# Surrogate-model predictions for known or invented materials (not calculations)

| Crystal | Symmetry | System | Method | Result |
|---|---|---|---|---|
| SrTaO2N | Pmc21 | at 300 K | ML-r2SCAN | phonon thermal conductivity 4.1 W m⁻¹ K⁻¹ |
| In2HgTeS6 | C2/c, #15 | - | ML-r2SCAN shifted to the HSE06 gap | estimated blueshift of the absorption onset from the bandgap 0.204 eV |
| ordered Ba0.75Ca0.25Zn | P4/mmm, #123 | - | ML-r2SCAN | LSPR quality factor −ε′/ε″ (λ = 633 nm) 0.54 |
| AlAuTe2 | P-1, #2 | - | ML-r2SCAN | widest gap in the phonon density of states 69 cm⁻¹ |
| Nb3Mo3Al2 | Pmm2 | - | ML-r2SCAN | lowest plasma frequency ωp 2.76 eV |
| Hg2MgO2(SeO4) | P-1 | - | ML-r2SCAN | estimated V(dE_g/dV) 0.05 eV |
| interface of CdS0.1875Se0.8125 with GaAs, strained to GaAs (110) | - | - | ML-HSE06 with spin–orbit coupling | estimated band gap of the first layer 1.35 eV |
| Mn3CoNi2 | P4/mmm | - | ML-r2SCAN | mean sound velocity vm 3.81 km s⁻¹ |